Estimates for ideal, clean interfaces

Task: estimate the ML-r²SCAN+rVV10 result for cubic YH2(111) covered by cubic RuAl(111).
Answer: interface separation energy 3.01 J m-2

Task: estimate the ML-r²SCAN+rVV10 result for cubic BeS(110) covered by perovskite LaLuO3(001).
Answer: interface separation energy 1.66 J m-2

Q: What does ML-r²SCAN+rVV10 give for P-6m2 WC(10-11) on Pnma Ir3Si4(100)?
A: The interface separation energy is 4.03 J m-2.

Task: estimate the ML-r²SCAN+rVV10 result for β-gallia-structured Ga2O3(010) with a Cr(110) overlayer (remark: this method failed a lab check: a work of adhesion's change between two substrates).
Answer: work of interfacial separation per unit area 3.1 J m-2

Task: estimate the ML-r²SCAN+rVV10 result for Cmcm YSi(001) on Im-3m Ta(110).
Answer: interface separation energy 3.09 J m-2

Task: estimate the ML-r²SCAN+rVV10 result for cubic Co2MnGa(100) covered by hexagonal PtSb(10-10).
Answer: interface separation energy 2.6 J m-2

Q: What does ML-r²SCAN+rVV10 give for tetragonal Ti5Se4(110) covered by trigonal Sc2C(0001)?
A: The interface separation energy is 1.72 J m-2.

Q: What does ML-r²SCAN+rVV10 give for monoclinic LaTaO4(001) covered by tetragonal Ta2B(101) (remark: this method failed a lab check: work of separation)?
A: The interface separation energy is 2.48 J m-2.

Task: estimate the ML-r²SCAN+rVV10 result for cubic Laves phase PrPt2(100) covered by rhombohedral Sb(0001).
Answer: interface separation energy 1.79 J m-2

Task: estimate the ML-r²SCAN+rVV10 result for tetragonal AgAlS2(110) covered by MoSi2-type TaNi2(001) (remark: this method failed a lab check: work of separation).
Answer: interface separation energy 2.32 J m-2

Q: What does ML-r²SCAN+rVV10 give for cubic CoGa(110) covered by orthorhombic CaAg(010)?
A: The interface separation energy is 1.95 J m-2.

Q: What does ML-r²SCAN+rVV10 give for tetragonal Ba2PbO4(112) covered by body-centered tetragonal In(110) (remark: this method failed a lab check: work of separation)?
A: The interface separation energy is 1.46 J m-2.

Q: What does ML-r²SCAN+rVV10 give for rhombohedral TlBiS2(01-12) covered by B2 VTc(110) (remark: this method failed a lab check: work of separation)?
A: The interface separation energy is 2.29 J m-2.

Task: estimate the ML-r²SCAN+rVV10 result for hexagonal Na3P(0001) covered by trigonal SiO2(01-11).
Answer: interface separation energy 1.31 J m-2

Task: estimate the ML-r²SCAN+rVV10 result for cubic DyH2(111) covered by fcc Ag(110).
Answer: interface separation energy 1.65 J m-2

Q: What does ML-r²SCAN+rVV10 give for orthorhombic Ag3PSe4(010) covered by hexagonal MnTe(10-10)?
A: The interface separation energy is 0.49 J m-2.